Approximate values from a learned model (not first-principles results)

* ZnTh₆S₄ in Cmcm, #63: ML-DFT-r2SCAN elastic tensor component C11 146 GPa
* BaNi2Sb2 in Pbam: ML-DFT-r2SCAN elastic tensor component C11 106 GPa
* LaY₆O₄(PO₄)₄ in P1̄, #2: ML-DFT-r2SCAN elastic tensor component C11 204 GPa
* CaBr₂ in Pnma, #62: ML-r2SCAN+rVV10 elastic tensor component C11 34 GPa